Crystal; Space group; System; Method; Remark; Result
Al2HfTe5; P-3m1; -; ML-r2SCAN+rVV10; -; predicted band gap 0.03 eV
Al2GeSiTe2; P-3m1; -; ML-r2SCAN; -; static dielectric constant 10.4
Ta8Ga2C7; Pm; -; ML-r2SCAN; -; formation energy -0.60 eV/atom
Rh5Ga2Al; Pbam; -; ML-r2SCAN; -; shear modulus 91 GPa
BaCO3(101) on NaBr(110); -; -; ML-r2SCAN+rVV10 with HSE06 band edges; -; valence offset (film less substrate) -0.31 eV
RbPaAt6; C2/m; (101) surface; an ML model of the study of adsorption in HSE06+D4 (starting from r2SCAN+rVV10's structures); -; adsorption energy of O by HSE06+D4 1.11 eV
CaF2(111) (fluorite type) with a Ni(111) overlayer; -; -; ML-r2SCAN+rVV10 with HSE06 band edges; -; electron barrier 3.82 eV
Ni3BeO4; I-42m; -; ML-evGW0; -; predicted band gap 2.53 eV
BaPbHf2O6; R3; neutral O vacancy, O-rich; ML-r2SCAN; -; formation energy 6.09 eV
CaPd3Zr5; I4_1/amd; -; ML-r2SCAN; -; formation energy -0.45 eV/atom
Na2Li2PbO4; C2/m; -; ML-DD-r2SCANH with spin-orbit coupling; -; predicted band gap 4.12 eV
Sr5Ga3Si2ClO13; P1; -; ML-r2SCAN; -; electronic permittivity 2.98
Ca2PdV2O8; P-1; -; ML-HSE06; -; predicted band gap 3.20 eV
double-layer TiBiS4; -; -; ML-r2SCAN+rVV10; this method failed a lab check; work of separation 0.336 J/m²
Cs2AgYBr6; P-3; -; ML-r2SCAN+rVV10; -; hole mass 1.81 m_e
WN2; P63/mmc; (0001) surface, from the bulk band edges; ML-r2SCAN; -; ionization energy 7.42 eV
ZnF2(110) (rutile type) with a La(111) overlayer; -; -; ML-r2SCAN+rVV10 with HSE06 band edges; -; electron barrier 0.65 eV
Ag3Mn4F12; Im-3m; -; ML-HSE06; -; predicted band gap 0.00 eV
TiN(100)/KNbO3(100) contact, coincidence cell 2; -; -; ML-r2SCAN+rVV10 with HSE06 band edges; this method failed a lab check; electron barrier -0.07 eV
CoPr2N3; Immm; -; ML-HSE06; 4f levels left out; predicted band gap 0.00 eV
Y2Tc3Al; P6_3/mmc; (0001) surface; ML-r2SCAN; -; adsorption energy of N by r2SCAN -1.55 eV
LiLuMnO3; P1; -; ML-r2SCAN; -; shear modulus 49 GPa
Ba7SrPb6Sn2O24; R32; -; ML-r2SCAN; -; electronic permittivity by r2SCAN 5.36
La3RhPd; P-1; (01-1) surface; ML-r2SCAN; -; surface energy 0.75 J/m2
a-Zr0.37Ti0.34Hf0.29O2; -; -; ML-r2SCAN+rVV10; a learned potential made the glass; Young's modulus 136 GPa
a-Si0.51Hf0.49O2; -; -; ML-r2SCAN; a learned potential made the glass; static dielectric constant 8.9
Cu2ZnSiS4(110) on CaS(100); -; -; ML-r2SCAN+rVV10 with HSE06 band edges; -; valence offset (film less substrate) 0.70 eV
Fe2Ni3Bi2O10; R3; -; ML-r2SCAN; -; formation energy -1.29 eV/atom
Ra2FeScO5; P21/m; -; ML-r2SCAN+U and HSE06; -; electronic permittivity 4.05
In0.1875Ga0.8125As0.6875Sb0.3125/GaSb on InP(110); -; -; ML-HSE06 + spin-orbit coupling; this method failed a lab check; hole barrier from the first layer into the second -0.57 eV
monolayer MoSi2N4 on Re(0001); -; -; ML-r2SCAN+rVV10 with HSE06 band edges; this method failed a lab check; electron barrier 0.29 eV
BaNd2In2O7; P4_2/mnm; -; ML-r2SCAN; without LO-TO splitting; highest zone-center phonon frequency 677 cm-1